| Formula | Space group | System | Theory | Remark | Result |
|---|---|---|---|---|---|
| Ag$_2$S$_3$ | Pm | - | ML-r²SCAN+rVV10 | - | average lattice thermal conductivity κ$_L$ at 300 K without isotope scattering (Boltzmann transport equation, r2SCAN) 0.68 W/m·K |
| Ca3Ni4Ge4 | Immm | (100) surface | ML-r2SCAN meta-GGA | - | WF 3.73 eV |
| Ga$_3$MgAsSe$_4$ | P$\bar{4}$m2 | - | ML-r2SCAN meta-GGA | without LO-TO splitting | highest optical phonon frequency at Γ 336 cm-1 |
| Ag3SnTe3 | P21/c | Ag on Te's site | ML-r²SCAN with HSE06 band edges | further charges may be stable | (0/-) defect level above the top of the valence band 0.43 eV |
| MgCaSrSbP | Cmc2$_1$ | - | ML-HSE06 hybrid DFT | - | estimated band gap 1.41 eV |
| interface between CaPb$_3$ and SiGe (110) | - | - | ML-r²SCAN with HSE06 band edges | this method failed a lab check | n-type SBH 0.79 eV |
| MoO$_3$ | R3c | - | ML-r2SCAN meta-GGA | - | high-frequency dielectric constant 5.19 |
| PdSi on BeTe(110) | - | - | ML-r2SCAN meta-GGA | - | interface energy 0.98 J m⁻² |